ML estimates for possibly hypothetical materials (not calculations)

Q: What does ML-r2SCAN give for Th(PO4)Cl (P-421m)?
A: The formation enthalpy is -3.08 eV per atom.

Q: What does ML-r2SCAN give for Ca4NiGe8 (P3m1)?
A: The bulk elastic modulus is 58 GPa.